Machine-learning estimates, not calculations

Q: What does surrogate r2SCAN+rVV10 give for hexagonal WS2(0001)/rhombohedral Fe2O3(0001)?
A: The work of separation is 0.41 J/m².

Task: estimate the surrogate r2SCAN+rVV10 result for hexagonal MoP(10-10)/zinc-blende AgI(100) (remark: this method failed a lab check: work of separation).
Answer: work of separation 0.61 J/m²

Task: estimate the surrogate r2SCAN+rVV10 result for body-centered cubic Li(100)/orthorhombic Cs2P3(100) (remark: this method failed a lab check: work of separation).
Answer: work of separation 0.45 J/m²

Task: estimate the surrogate r2SCAN+rVV10 result for Pm-3m FeCo(110) on P63/m Nb3S4(10-10).
Answer: work of separation 2.06 J/m²

Task: estimate the surrogate r2SCAN+rVV10 result for the Al-ended Ti3AlC2(0001) (312 MAX type)–Pb(111) interface (remark: this method has passed no lab check, and failed one on pairs that react).
Answer: work of separation 1.32 J/m²

Q: What does surrogate r2SCAN+rVV10 give for Zn(0001) on BeO(10−10) (wurtzite structure) (remark: this method failed a lab check: a work of adhesion's change between two substrates)?
A: The work of separation is 0.38 J/m².

Task: estimate the surrogate r2SCAN+rVV10 result for face-centered cubic Rh(111)/tetragonal CuInS2(101) (remark: this method failed a lab check: work of separation).
Answer: work of separation 2.2 J/m²

Task: estimate the surrogate r2SCAN+rVV10 result for cubic Nb3Pt(111)/trigonal Sb2Te(0001).
Answer: work of separation 2.72 J/m²

Q: What does surrogate r2SCAN+rVV10 give for hexagonal NdGa2(0001)/triclinic HfZrO4(110) [baddeleyite (110)] (remark: this method failed a lab check: work of separation)?
A: The work of separation is 1.85 J/m².

Q: What does surrogate r2SCAN+rVV10 give for trigonal Ag2F(01-11)/cubic FeSi(100) (remark: this method failed a lab check: work of separation)?
A: The work of separation is 2.13 J/m².

Task: estimate the surrogate r2SCAN+rVV10 result for P63/mmc Ta4AlC3(0001) on P-3m1 Er2O2Se(0001) (remark: this method failed a lab check: work of separation).
Answer: work of separation 2.07 J/m²

Task: estimate the surrogate r2SCAN+rVV10 result for trigonal TiSe2(0001)/face-centered cubic Pd(100).
Answer: work of separation 1.67 J/m²

Task: estimate the surrogate r2SCAN+rVV10 result for α-W(111)/rhombohedral RbErS2(0001) (remark: this method failed a lab check: work of separation).
Answer: work of separation 0.4 J/m²

Q: What does surrogate r2SCAN+rVV10 give for tetragonal NbTe4(110)/β-MoTe2(001)?
A: The work of separation is 0.24 J/m².

Task: estimate the surrogate r2SCAN+rVV10 result for cubic Fe(111)/rhombohedral Al2O3(0001) (remark: this method failed a lab check: work of separation).
Answer: work of separation 1.56 J/m²

Task: estimate the surrogate r2SCAN+rVV10 result for tetragonal K2PdCl4(001)/cubic In2O3(100).
Answer: work of separation 0.93 J/m²

Task: estimate the surrogate r2SCAN+rVV10 result for hexagonal Be(0001)/B1 NaI(110) (remark: this method failed a lab check: work of separation).
Answer: work of separation 0.34 J/m²

Q: What does surrogate r2SCAN+rVV10 give for cubic LaRh2(110)/face-centered cubic Au(110)?
A: The work of separation is 3.08 J/m².

Q: What does surrogate r2SCAN+rVV10 give for cubic Ba3SnO(100)/kesterite-type Cu2ZnSnS4(100) (remark: this method failed a lab check: work of separation)?
A: The work of separation is 2.19 J/m².

Task: estimate the surrogate r2SCAN+rVV10 result for orthorhombic HfSi(001)/fluorite-type DyH2(110).
Answer: work of separation 1.77 J/m²

Task: estimate the surrogate r2SCAN+rVV10 result for the MgTiO3(0001) (ilmenite type)–Pt(111) interface (remark: this method failed a lab check: a work of adhesion's change between two substrates).
Answer: work of separation 1.01 J/m²

Q: What does surrogate r2SCAN+rVV10 give for hexagonal WC(10-11)/anti-ThCr2Si2-type La2BiO2(101)?
A: The work of separation is 1.88 J/m².

Q: What does surrogate r2SCAN+rVV10 give for Pm-3m YPd3(111) on Fm-3m Ag(100)?
A: The work of separation is 2.49 J/m².

Q: What does surrogate r2SCAN+rVV10 give for the Si-ended W5Si3(110) (W5Si3 type)–Sr(001) interface (remark: this method has passed no lab check, and failed one on pairs that react)?
A: The work of separation is 1.69 J/m².